Estimated by a model fitted to DFT

With ML-r2SCAN+rVV10, we obtain for Fm-3m CoSi2(110) on P-4m2 Si3Ge(110) [diamond structure (100)] (remark: this method failed a lab check: work of separation) an interfacial work of separation of 2.74 J m-2.
With ML-r2SCAN+rVV10, we obtain for rhombohedral NiS (11-20) covered by hexagonal Ru (0001) an interfacial work of separation of 2.92 J m-2.
Calculations on tetragonal Bi2O2Se (103) covered by hexagonal NiSb (10-11) with ML-r2SCAN+rVV10 (remark: this method failed a lab check: work of separation) yield an interfacial work of separation of 1.28 J m-2.
With ML-r2SCAN+rVV10, we obtain for cubic Hg3S2Cl2 (100) covered by cubic CaSe (100) an interfacial work of separation of 0.66 J m-2.
Calculations on rhombohedral ZnTiO3 (0001) covered by tetragonal ZrS (001) with ML-r2SCAN+rVV10 (remark: this method failed a lab check: work of separation) yield an interfacial work of separation of 0.6 J m-2.
With ML-r2SCAN+rVV10, we obtain for Pm-3m VRh3(100) on Pm-3m TiRe(100) an interfacial work of separation of 5.87 J m-2.
Calculations on the Sc (0001)–SiO2 (111) (α-cristobalite structure) interface with ML-r2SCAN+rVV10 (remark: this method failed a lab check: a work of adhesion's change between two substrates) yield an interfacial work of separation of 2.15 J m-2.
Calculations on cubic SnTe (100) covered by δ-NbN (100) with ML-r2SCAN+rVV10 (remark: this method failed a lab check: work of separation) yield an interfacial work of separation of 1.27 J m-2.
Calculations on cubic Li2Se (110) covered by tetragonal Ba3SiO5 (112) with ML-r2SCAN+rVV10 yield an interfacial work of separation of 0.49 J m-2.
With ML-r2SCAN+rVV10, we obtain for In(101) on Sn-ended Zr2SnC(0001) (211 MAX structure) (remark: this method has passed no lab check, and failed one on pairs that react) an interfacial work of separation of 1.42 J m-2.
With ML-r2SCAN+rVV10, we obtain for cubic HfN (100) covered by hexagonal Mg (10-11) an interfacial work of separation of 1.31 J m-2.
Calculations on cubic InSb (110) covered by trigonal CdAs2O6 (10-10) with ML-r2SCAN+rVV10 yield an interfacial work of separation of 0.85 J m-2.
With ML-r2SCAN+rVV10, we obtain for orthorhombic Y3TaO7 (100) covered by fcc Cu (100) (remark: this method failed a lab check: work of separation) an interfacial work of separation of 0.84 J m-2.
With ML-r2SCAN+rVV10, we obtain for tetragonal Sn (110) covered by tetragonal Zr2Si (101) an interfacial work of separation of 2.64 J m-2.
Calculations on hexagonal Zn (0001) covered by α-MoB (001) with ML-r2SCAN+rVV10 yield an interfacial work of separation of 2.51 J m-2.
Calculations on cubic KCl (100) covered by cubic Lu2O3 (100) with ML-r2SCAN+rVV10 yield an interfacial work of separation of 0.91 J m-2.
With ML-r2SCAN+rVV10, we obtain for P63/mmc Hf(10-10) on R-3m CdCN2(01-12) (remark: this method failed a lab check: work of separation) an interfacial work of separation of 2.72 J m-2.
With ML-r2SCAN+rVV10, we obtain for monoclinic Cu2SnS3 (010) covered by CrB-type TaB (010) (remark: this method failed a lab check: work of separation) an interfacial work of separation of 3.37 J m-2.
Calculations on Pm-3m LaZn(111) on Fm-3m ZrN(100) with ML-r2SCAN+rVV10 yield an interfacial work of separation of 1.87 J m-2.
With ML-r2SCAN+rVV10, we obtain for tetragonal Ta2Se (001) covered by tetragonal Nb5Se4 (100) an interfacial work of separation of 0.3 J m-2.
Calculations on trigonal AlPO4 (0001) covered by orthorhombic TiGe2 (010) with ML-r2SCAN+rVV10 (remark: this method failed a lab check: work of separation) yield an interfacial work of separation of 1.27 J m-2.
With ML-r2SCAN+rVV10, we obtain for rhombohedral BaNiF6 (10-10) covered by fcc Rh (110) (remark: this method failed a lab check: work of separation) an interfacial work of separation of 1.37 J m-2.
With ML-r2SCAN+rVV10, we obtain for tetragonal MoSi2 (110) covered by cubic MgAu (110) an interfacial work of separation of 2.25 J m-2.
Calculations on trigonal Ge2Sb2Te5 (0001) covered by rhombohedral BiI3 (01-12) with ML-r2SCAN+rVV10 yield an interfacial work of separation of 0.21 J m-2.
With ML-r2SCAN+rVV10, we obtain for monoclinic ZrSe3 (001) covered by cubic Cu3NbS4 (110) an interfacial work of separation of 0.52 J m-2.
With ML-r2SCAN+rVV10, we obtain for tetragonal Pb2ZrTiO6 (110) [perovskite (100)] covered by cubic BaSnO3 (100) an interfacial work of separation of 2.68 J m-2.
With ML-r2SCAN+rVV10, we obtain for the NiAl (110)–RuO2 (101) (rutile type) interface (remark: this method has passed no lab check, and failed one on pairs that react) an interfacial work of separation of 2.96 J m-2.
Calculations on the Y (0001)–ZrO2 (111) (baddeleyite structure) interface with ML-r2SCAN+rVV10 (remark: this method failed a lab check: a work of adhesion's change between two substrates) yield an interfacial work of separation of 1.93 J m-2.
Calculations on delafossite PtCoO2 (0001) covered by C40 NbGe2 (10-11) with ML-r2SCAN+rVV10 yield an interfacial work of separation of 5.08 J m-2.
Calculations on cubic ZrRu (111) covered by bcc V (110) with ML-r2SCAN+rVV10 yield an interfacial work of separation of 4.72 J m-2.
Calculations on orthorhombic Sc2Te3 (001) covered by rock-salt LiI (100) with ML-r2SCAN+rVV10 yield an interfacial work of separation of 0.29 J m-2.
With ML-r2SCAN+rVV10, we obtain for I4/mcm Nb5Ge3(110) on Fd-3m HfMo2(100) an interfacial work of separation of 4.45 J m-2.